Surrogate-model predictions

{"formula": "gallium(III) nitride", "case": "(Li_Ga + Si_N) complex", "xc": "estimated HSE06 hybrid DFT", "E_bind for Li_Ga^{0} + Si_N^{+} → (Li_Ga-Si_N)^{+} (positive if bound) [eV]": 3.93}
{"formula": "sinoite (disilicon dinitride oxide)", "case": "(Ti_Si + V_N) complex", "xc": "estimated HSE06 hybrid DFT", "remark": "shallow levels aren't counted", "(-/2-) double acceptor level above the valence band [eV]": 5.21}
{"formula": "antiferrodistortive STO", "case": "(Ga_Sr + Sb_Ti) complex", "xc": "ML-estimated HSE06 hybrid DFT", "remark": "shallow levels aren't counted", "(2+/0) transition level above the valence band [eV]": 3.14}
{"formula": "monoclinic HfO2", "sg": "P21/c", "case": "B on Hf's site next to Nb on Hf's site", "xc": "ML-estimated HSE06 hybrid DFT", "remark": "shallow levels aren't counted", "(-/2-) double acceptor level below the conduction band [eV]": 1.04}
{"formula": "ZnTe", "sg": "F-43m", "case": "Cl on Te's site next to Sc on Zn's site", "xc": "estimated HSE06 hybrid DFT", "E_bind for Cl_Te^{-} + Sc_Zn^{0} → (Cl_Te-Sc_Zn)^{-} (positive if bound) [eV]": 0.82}
{"formula": "aluminum nitride", "case": "(Hf_Al + Mo_Al) complex", "xc": "ML-estimated HSE06 hybrid DFT", "E_bind for EF = Ev + Eg/2 (positive if bound) [eV]": -0.22}
{"formula": "alpha-quartz SiO2", "sg": "P3221", "case": "Ca on Si's site next to interstitial N", "xc": "ML-estimated HSE06 hybrid DFT", "E_bind for n-type limit, EF = Ec (positive if bound) [eV]": -1.29}
{"formula": "titania", "sg": "I4_1/amd, tetragonal", "case": "Ta–vacancy pair moving on the Ti sublattice, anatase, -3 charge state", "xc": "estimated HSE06 hybrid DFT", "migration barrier [eV]": 2.91}
{"formula": "ordered Si0.5Ge0.5", "sg": "F-43m, cubic", "case": "diffusion of interstitial Al, ordered zinc-blende, neutral", "xc": "surrogate HSE06 hybrid DFT", "migration barrier [eV]": 1.42}
{"formula": "tungstenite (tungsten disulphide)", "sg": "P6_3/mmc, hexagonal", "case": "(In_W + Y_W) complex", "xc": "estimated HSE06 hybrid DFT", "E_bind for EF = Ev + Eg/2 (positive if bound) [eV]": -0.43}
{"formula": "Si", "sg": "Fd-3m", "case": "Hf migration by the interstitial mechanism, diamond-cubic, charge +2", "xc": "ML-r2SCAN meta-GGA", "migration barrier [eV]": 1.95}
{"formula": "beta-gallium(III) oxide", "case": "(Mo_Ga + F_i) complex", "xc": "estimated HSE06 hybrid DFT", "E_bind for Mo_Ga^{2+} + F_i^{0} → (Mo_Ga-F_i)^{2+} (positive if bound) [eV]": 1.18}